Within ML-r²SCAN+rVV10, Cu(001) on TiO2(101) (rutile structure) (remark: this method failed a lab check) is found to have a work of interfacial separation per unit area of 1.18 J/m².

NS13Sc12 in R-3 was studied in ML-r2SCAN, where its estimated E_gap equals 0.00 eV.

Within ML-r²SCAN+rVV10, the (11-23) surface of RbCuSe in P63/mmc is found to have a surface energy σ of 0.46 J/m².

Within ML-HSE06, a Sb dopant on a Ge site in GeHfTe4 in Cmc21 (remark: further charges may be stable) is found to have an E(+1/0) - E_VBM of 0.49 eV.